# Properties predicted by machine learning for possibly hypothetical materials (not simulated directly)

compound & theory & remark & result \\
\hline
interface of ZnS0.0625Se0.8125Te0.125 with In0.125Al0.875As0.25P0.75, coherently strained to (001)-oriented GaAs & ML-HSE06 + spin-orbit coupling & this method failed a lab check & valence band offset of ZnS0.0625Se0.8125Te0.125 with respect to In0.125Al0.875As0.25P0.75 0.02 eV \\
In0.375Ga0.625As0.8125Sb0.1875/GaAs on In0.375Al0.625As(001) & ML-HSE06 + spin-orbit coupling & this method failed a lab check & valence band offset of In0.375Ga0.625As0.8125Sb0.1875 with respect to GaAs 0.16 eV \\
interface of In0.125Al0.5625Ga0.3125N with AlGaN (Al content 68.75%), coherently strained to (0001)-oriented GaN & ML-HSE06 + spin-orbit coupling & this method failed a lab check & valence band offset of In0.125Al0.5625Ga0.3125N with respect to Al0.6875Ga0.3125N 0.16 eV \\
interface of MgS0.375Se0.5625Te0.0625 with ZnMgSe (Zn content 50%), coherently strained to (001)-oriented InP & ML-HSE06 + spin-orbit coupling & this method failed a lab check & valence band offset of MgS0.375Se0.5625Te0.0625 with respect to Zn0.5Mg0.5Se -0.25 eV \\
interface of AlAs0.125P0.75Sb0.125 with Ge, coherently strained to (001)-oriented Si0.25Ge0.75 & ML-HSE06 + spin-orbit coupling & this method failed a lab check & valence band offset of AlAs0.125P0.75Sb0.125 with respect to Ge -1.21 eV \\
interface of InGaSb (In content 18.75%) with InP, coherently strained to (001)-oriented InP & ML-HSE06 + spin-orbit coupling & this method failed a lab check & valence band offset of In0.1875Ga0.8125Sb with respect to InP 1.35 eV \\
interface of InAlAs (In content 6.25%) with In0.8125Ga0.1875As0.875Sb0.125, coherently strained to (110)-oriented In0.277Al0.723As & ML-HSE06 + spin-orbit coupling & this method failed a lab check & valence band offset of In0.0625Al0.9375As with respect to In0.8125Ga0.1875As0.875Sb0.125 -0.88 eV \\
interface of InAsSb (Sb content 12.5%) with AlP, coherently strained to (001)-oriented InAs0.9375Sb0.0625 & ML-HSE06 + spin-orbit coupling & this method failed a lab check & valence band offset of InAs0.875Sb0.125 with respect to AlP 0.49 eV \\
GaAs/In0.1875Al0.3125Ga0.5P on AlAs(001) & ML-HSE06 + spin-orbit coupling & this method failed a lab check & valence band offset of GaAs with respect to In0.1875Al0.3125Ga0.5P 0.53 eV \\
interface of GaN with In0.1875Al0.5625Ga0.25N, coherently strained to (0001)-oriented AlN & ML-HSE06 + spin-orbit coupling & this method failed a lab check & valence band offset of GaN with respect to In0.1875Al0.5625Ga0.25N 0.15 eV \\
interface of In0.375Al0.4375Ga0.1875As with InAlAs (In content 31.25%), coherently strained to (110)-oriented InP & ML-HSE06 + spin-orbit coupling & this method failed a lab check & valence band offset of In0.375Al0.4375Ga0.1875As with respect to In0.3125Al0.6875As 0.09 eV \\
interface of InAlP (In content 56.25%) with SiGe (Ge content 78.125%), coherently strained to (110)-oriented Ge & ML-HSE06 + spin-orbit coupling & this method failed a lab check & valence band offset of In0.5625Al0.4375P with respect to Si0.21875Ge0.78125 -1.09 eV \\
interface of In0.1875Al0.8125As0.5P0.5 with AlGaAs (Al content 12.5%), coherently strained to (001)-oriented GaAs & ML-HSE06 + spin-orbit coupling & this method failed a lab check & valence band offset of In0.1875Al0.8125As0.5P0.5 with respect to Al0.125Ga0.875As -0.60 eV \\
interface of AlAsSb (Sb content 12.5%) with In0.1875Al0.8125As0.1875Sb0.8125, coherently strained to (001)-oriented InP & ML-HSE06 + spin-orbit coupling & this method failed a lab check & valence band offset of AlAs0.875Sb0.125 with respect to In0.1875Al0.8125As0.1875Sb0.8125 -0.70 eV \\
interface of InGaSb (In content 50%) with InGaSb (In content 6.25%), coherently strained to (001)-oriented GaSb & ML-HSE06 + spin-orbit coupling & this method failed a lab check & valence band offset of In0.5Ga0.5Sb with respect to In0.0625Ga0.9375Sb 0.14 eV \\
interface of In0.0625Al0.875Ga0.0625N with In0.375Al0.1875Ga0.4375N, coherently strained to (0001)-oriented Al0.6875Ga0.3125N & ML-HSE06 + spin-orbit coupling & this method failed a lab check & valence band offset of In0.0625Al0.875Ga0.0625N with respect to In0.375Al0.1875Ga0.4375N -0.89 eV \\
interface of InGaAs (In content 81.25%) with InAlP (In content 25%), coherently strained to (001)-oriented InP & ML-HSE06 + spin-orbit coupling & this method failed a lab check & valence band offset of In0.8125Ga0.1875As with respect to In0.25Al0.75P 0.64 eV \\
InP/In0.625Ga0.375As0.75Sb0.25 on InP(110) & ML-HSE06 + spin-orbit coupling & this method failed a lab check & valence band offset of InP with respect to In0.625Ga0.375As0.75Sb0.25 -0.85 eV \\
interface of InAsP (P content 25%) with In0.0625Al0.9375P0.125Sb0.875, coherently strained to (001)-oriented InAs & ML-HSE06 + spin-orbit coupling & this method failed a lab check & valence band offset of InAs0.75P0.25 with respect to In0.0625Al0.9375P0.125Sb0.875 -0.24 eV \\
interface of InAlP (In content 87.5%) with In0.75Al0.125Ga0.125As, coherently strained to (001)-oriented InSb & ML-HSE06 + spin-orbit coupling & this method failed a lab check & valence band offset of In0.875Al0.125P with respect to In0.75Al0.125Ga0.125As -0.22 eV \\
interface of In0.3125Ga0.6875As0.25P0.75 with In0.125Ga0.875As0.9375P0.0625, coherently strained to (110)-oriented GaAs0.25P0.75 & ML-HSE06 + spin-orbit coupling & this method failed a lab check & valence band offset of In0.3125Ga0.6875As0.25P0.75 with respect to In0.125Ga0.875As0.9375P0.0625 -0.38 eV \\
Cd0.75Mg0.25S/In0.375Al0.5Ga0.125As on InP(001) & ML-HSE06 + spin-orbit coupling & this method failed a lab check & valence band offset of Cd0.75Mg0.25S with respect to In0.375Al0.5Ga0.125As -1.38 eV \\
interface of In0.25Al0.3125Ga0.4375As with In0.1875Al0.0625Ga0.75As, coherently strained to (110)-oriented Ge & ML-HSE06 + spin-orbit coupling & this method failed a lab check & valence band offset of In0.25Al0.3125Ga0.4375As with respect to In0.1875Al0.0625Ga0.75As -0.11 eV \\
interface of SiGe (Ge content 75%) with GaAs, coherently strained to (001)-oriented GaAs & ML-HSE06 + spin-orbit coupling & this method failed a lab check & valence band offset of Si0.25Ge0.75 with respect to GaAs 0.38 eV \\
interface of Ge with GaAsP (P content 43.75%), coherently strained to (110)-oriented In0.75Al0.25P & ML-HSE06 + spin-orbit coupling & this method failed a lab check & valence band offset of Ge with respect to GaAs0.5625P0.4375 0.68 eV \\
interface of Ge with GaAsSb (Sb content 31.25%), coherently strained to (001)-oriented InAs & ML-HSE06 + spin-orbit coupling & this method failed a lab check & valence band offset of Ge with respect to GaAs0.6875Sb0.3125 0.33 eV \\
interface of AlGaAs (Al content 50%) with In0.125Ga0.875As0.5625P0.4375, coherently strained to (001)-oriented In0.5625Al0.4375P & ML-HSE06 + spin-orbit coupling & this method failed a lab check & valence band offset of Al0.5Ga0.5As with respect to In0.125Ga0.875As0.5625P0.4375 -0.16 eV \\
interface of In0.5Ga0.5As0.9375P0.0625 with AlAsSb (Sb content 31.25%), coherently strained to (001)-oriented GaSb & ML-HSE06 + spin-orbit coupling & this method failed a lab check & valence band offset of In0.5Ga0.5As0.9375P0.0625 with respect to AlAs0.6875Sb0.3125 0.15 eV \\
In0.25Al0.125Ga0.625N/Al0.125Ga0.875N on In0.1875Ga0.8125N(0001) & ML-HSE06 + spin-orbit coupling & this method failed a lab check & valence band offset of In0.25Al0.125Ga0.625N with respect to Al0.125Ga0.875N 0.11 eV \\
interface of In0.4375Ga0.5625As0.625P0.375 with Al0.6875Ga0.3125As0.1875P0.8125, coherently strained to (001)-oriented GaAs & ML-HSE06 + spin-orbit coupling & this method failed a lab check & valence band offset of In0.4375Ga0.5625As0.625P0.375 with respect to Al0.6875Ga0.3125As0.1875P0.8125 0.58 eV \\
In0.9375Ga0.0625As/Zn0.75Cd0.25S0.8125Te0.1875 on InP(001) & ML-HSE06 + spin-orbit coupling & this method failed a lab check & valence band offset of In0.9375Ga0.0625As with respect to Zn0.75Cd0.25S0.8125Te0.1875 0.76 eV \\
interface of CdSTe (Te content 43.75%) with CdSTe (Te content 37.5%), coherently strained to (001)-oriented InP & ML-HSE06 + spin-orbit coupling & this method failed a lab check & valence band offset of CdS0.5625Te0.4375 with respect to CdS0.625Te0.375 0.02 eV \\